ML-HSE06 predicts that Au2YGdO6 (Cm) has an electronic part of the relative permittivity (εel) of 4.90.
ML-HSE06 predicts that CoGeMo2O6 (R-3) has an electronic part of the relative permittivity (εel) of 5.87.
ML-HSE06 gives ScK16SbO13 (P2/m) an electronic part of the relative permittivity (εel) of 2.67.
ML-HSE06, on the structure from r2SCANh gives scheelite-type ReAgO4 a HSE06 electronic dielectric constant of 3.90.
ML-HSE06, on the structure from r2SCAN+U gives Ni9SnO10 (P42/m) an electronic part of the relative permittivity (εel) of 5.83.
ML-r²SCAN predicts that ZrHfSr2N4 (C2/c) has an ion-clamped dielectric constant (r²SCAN) of 8.2.
ML-HSE06 gives ZnBaO2 (Cmcm) an electronic part of the relative permittivity (εel) of 3.81.
ML-HSEsol gives Al2InAs3 (P3m1) an electronic part of the relative permittivity (εel) of 9.0.
ML-r²SCAN gives PaPdLiS3 (Cmcm) an electronic part of the relative permittivity (εel) of 10.0.
ML-r²SCAN gives ZrCuAgSe3 (Cmcm) an ion-clamped dielectric constant (r²SCAN) of 13.6.
ML-r²SCAN predicts that CaNaRbI3Br (Pmc21) has an ion-clamped dielectric constant (r²SCAN) of 3.08.
ML-r²SCAN predicts that FeSbS (P21/c) has an electronic part of the relative permittivity (εel) of 22.6.